# Values estimated by a neural network for materials that may not exist (not calculations)

compound; symmetry; system; method; remark; result
Tl(0001) bonded to rutile-type MgF2(100); -; -; ML-r2SCAN+rVV10; this method failed a lab check; work of separation 0.2 J/m²
Y-Ir-In compound Y2Ir2In; I4_1md, No. 109; -; ML-r²SCAN; without LO-TO splitting; highest zone-center phonon 203 cm⁻¹
non-crystalline Si0.58La0.36Ti0.06O1.37N0.3; -; -; an ML model of a learned potential; -; density 4.2 g/cm³
Na(110) bonded to X1 oxyorthosilicate-type La2SiO5(100); -; -; ML-r2SCAN+rVV10; this method failed a lab check; work of separation 0.7 J/m²
SnSb32O47; P1, No. 1; -; ML-r²SCAN; -; electron effective mass 2.5 electron masses
HgBe7Te8; Pm; interstitial H; an ML model of the study of a defect (r2SCAN+rVV10, against HSE06's band edges); further charges may be stable; defect's formation energy in mid-gap, under the growth that favours it 1.4 eV
calcium zinc germanide Ca2Zn2Ge3; Cmcm, No. 63; pair of Ca_Zn and Zn_Ca antisite defects, charge: 0; ML-r²SCAN; -; energy to exchange two nearby atoms 1.9 eV
film of Ti2N on GaN(000-1); -; -; ML-r²SCAN; -; interface energy 0.0 J/m²
Pt3Nb gate electrode on amorphous HfO2; -; -; ML-r²SCAN; a learned potential made the glass; unrelaxed work of separation 2.2 J/m²
Ta-Os-Al compound Ta2OsAl3; P-31m, No. 162; -; ML-r²SCAN; -; formation energy -0.4 eV per atom
copper strontium manganese oxide CuSr3Mn4O12; P-6m2, No. 187; -; ML-r2SCAN+U and HSE06; -; electronic permittivity 5.4
Ba2TeSe3S3; P-1, No. 2; -; ML-r2SCAN+rVV10; -; predicted band gap 1.1 eV